Estimates, from a fitted model

For each compound: ML-estimated band gap [eV]; ML-estimated elastic modulus E [GPa]; ML-estimated formation enthalpy per atom [eV per atom]; ML-estimated static dielectric constant
Sr3Bi(PSe4)3: 1.91 35.9 -0.88 13.4
SnV4S8: 0.24 96 -1.00 14.8
Mn3N8WZr3: 1.30 249 -1.10 32.3
NaPrS4Sn (No. 4): 2.48 42.1 -1.41 13.0
Na0.31K0.69Ag2PS4: 2.91 38.6 -0.58 9.4
AlAs0.7P0.3: 2.15 112 -0.67 10.1
Mn3MoO6: 2.15 112 -2.04 23.8
I6K2W (No. 225): 1.08 15.1 -0.82 8.1
Al2BaGeS6: 3.53 55 -1.37 11.3
Ga2Re4Bi6Mo8S19: 0.66 75 -0.64 17.9
PbMo0.4W0.6O4: 3.63 65 -1.88 27.5
Cu0.98Ni0.02VO3: 0.73 116 -1.84 29.1
Te0.95Os0.05O2: 2.33 56 -1.11 20.1
As2Ge3: 0.78 87 -0.05 26.3
Cr2Mg3Na3Sb9Yb2: 0.14 46.7 -0.51 20.1
Dy2Mg3Cl12: 6.64 29.2 -2.37 6.4
Tb0.9Eu0.1PO3: 3.77 119 -3.21 9.4
CsB0.1As0.9S2: 2.45 16.7 -0.78 9.4
Ba4Br2Pb3Se9: 1.40 39.5 -1.33 20.7
InN0.96P0.04: 0.86 146 -0.10 13.4
Ag3Bi3Sc4Se12: 0.81 57 -0.99 33.8
NaS5Sb3: 1.71 32.7 -0.49 35.4
Na0.75K0.25BiC4O8: 3.33 38.4 -1.38 9.2
Al4C4Ge: 2.25 254 -0.15 14.1